Estimates, from a fitted model

# ML-estimated Debye temperature θ_D [kelvin]; ML-estimated total thermal conductivity [W/(m K)]; ML-estimated energy of formation [eV/atom]
CuH2C4P2O2 260 3.36 -0.32
Re2Cl2O7 160 2.35 -1.27
Fe21Ge6W2 390 8.3 -0.08
Au0.79W0.21B2 (space group P6/mmm) 410 26.6 0.05
Zn2Er 280 22.4 -0.44
Y3GaAu 220 3.15 -0.70
Cr5Ho3O12 560 5.1 -3.01
Rb4Cs5Si3As7 140 0.69 -0.57
Li6SrSb 290 17.5 -0.38
Mo2LaSi2C 420 16.1 -0.53
Pt2Mn 300 51 -0.41
Rh5Ce2Si (space group Cmcm, #63) 250 5.8 -0.87
Br7CsEr2 120 0.53 -2.17
CeGeO 310 3.48 -2.38
Mo4Ga20.79S0.21 260 8.4 -0.14
V0.2Ru1.8 490 41.2 -0.05